In place of calculations or measurements, all entries below give a machine-learned model's estimate of what the named method would yield. Some random noise has been added.

The ML-r2SCAN meta-GGA result for the relaxed adhesion energy (work per area to split the interface, minimized over which surface keeps the impurity) of the interface between Cu3Au (111) and SrO (001) containing an amount of P equivalent to 2/3 ML (remark: not checked against measurements) is about 0.3 J/m².
Note on the Mo (110)/ZrC (110) stack with N at a dose of 8.0e14 cm^-2 between the layers (remark: this method has passed no lab check, and failed one on pairs that react): impurity-modified work of separation with ML-r²SCAN+rVV10 is 4.2 J/m².
Result for an overlayer of TiN (001) on C49-type TiSi2 (001) with 8.4e14 atoms/cm² of Zr at the buried interface (remark: this method has passed no lab check, and failed one on pairs that react), ML-r²SCAN+rVV10 level, work of separation: about 2.5 J/m².
Based on ML-r²SCAN+rVV10, the interfacial work of separation for an interface holding S at a coverage of 1/4 ML between In (101) and polar orthorhombic hafnia-type ZrO2 (210) (remark: this method failed a lab check: a work of adhesion's change between two substrates) is estimated at 0.89 J/m².
The ML-r²SCAN+rVV10 functional places the impurity-modified work of separation for Ga (010) on NaF (001) with Ti at an areal density of 2.9 nm^-2 trapped beneath the film (remark: this method failed a lab check: a work of adhesion's change between two substrates) at 0.5 J/m².
The table lists the ML-r2SCAN meta-GGA interfacial work of separation (both surfaces relaxed, impurity retained by the one that binds it more strongly) for Ru (0001) in contact with α-cristobalite-type SiO2 (101) across an interface containing C at 3/4 monolayer coverage (remark: not checked against measurements) as about 0.1 J/m².
The ML-r²SCAN+rVV10 data give the relaxed separation work (lower of the values for leaving the impurity on the film or on the substrate) for the In (101)/ZrC (001) interface with 10.9 N atoms per square nanometre (remark: this method has passed no lab check, and failed one on pairs that react) as 0.7 J/m².
In the ML-r²SCAN+rVV10 description of Ag (111) bonded to Ti5Si3 (10-10) with 4.6 atoms of C per square nanometre in between (remark: this method has passed no lab check, and failed one on pairs that react), the relaxed film-substrate work of separation is 1.9 J/m².
Entry for Zr-ended CaZrO3 (010) covered first with an amount of B equivalent to 2/3 ML and then with Ru (0001) (remark: this method failed a lab check: a work of adhesion's change between two substrates): ML-r²SCAN+rVV10 work of adhesion (energy per area to part the interface into relaxed surfaces, leaving the impurity where the energy is lower) = 3.04 J/m².
The relaxed separation work for a layer of Ni (111) on a substrate of SnO2 (100) with Al impurities at 1.3e15 cm⁻² sandwiched between them (remark: this method failed a lab check: a work of adhesion's change between two substrates), according to ML-r²SCAN+rVV10, is 3.68 J/m².
